Values estimated by a neural network (not simulated directly)

[ML-r2SCANh] Sc₂Mo₃O₁₂ (space group Pba2, no. 32): electronic permittivity = 3.2
[ML-r2SCAN+rVV10] W₁₈H₃₀N₈NiO₁₀ (space group P1̄, no. 2): estimated band gap = 1.0 eV
[ML-r2SCAN, quasi-harmonic to first order] Nb4Al3GaO16 (space group I4/mmm): mean linear thermal expansion at 300 K by r2SCAN = 5 10⁻⁶/K
[ML-r2SCAN+rVV10 with HSE06 band edges] Pd(001) in contact with SnO2-terminated BaSnO₃(001) (cubic perovskite type): electron barrier = 0.6 eV
[ML-HSE06 with spin–orbit coupling] GaSb/Al0.8125Ga0.1875Sb on InAs(001) (remark: this method failed a lab check): electron barrier from the first layer into the second = 0.4 eV
[ML-r2SCAN] Rh₃InSnTe₂ (space group R3̄m, no. 166): bulk modulus = 108 GPa
[ML-r2SCAN] Eu₃Ti₂O₇(001) (space group Pmna, no. 53): work function = 2.2 eV
[ML-r2SCAN] Mo₉At₅H₃Se₁₀O₃ (space group P1̄, no. 2): shear modulus = 15 GPa
[ML-HSE06] CaCoO(InO₄) (space group Cm, no. 8): electronic permittivity = 4.9
[ML-r2SCAN] Mg₉Mn₅GaFeN₁₃ (space group C2/m, no. 12): estimated band gap = 0.0 eV
[ML-r2SCAN+U+rVV10] Cs₁₄Rb₃Cr₈Ag₇Br₄₈ (space group Cmc2₁, no. 36): formation energy = -1.4 eV per atom
[an ML model of a dielectric-dependent hybrid with spin–orbit coupling] β-Al1.5In0.25Ga0.25O3/β-Al1.25Ga0.75O3 on β-Ga2O3(001) (remark: this method failed a lab check): electron barrier from the first layer into the second = 0.2 eV
[ML-r2SCAN+rVV10] AuBi(101̄2) (space group P6₃/mmc, no. 194): work function = 4.4 eV
[ML-r2SCAN] NiTl2Se4 (space group P-3m1): formation energy = -0.3 eV per atom
[ML-r2SCAN with hybrid band edges, after melting in r2SCAN] InP covered by a-Al₂Sr₂O₅ (remark: this method failed a lab check): electron barrier = 2.5 eV
[ML-r2SCAN] MgGeP (space group P3̄m1, no. 164): bulk modulus = 60 GPa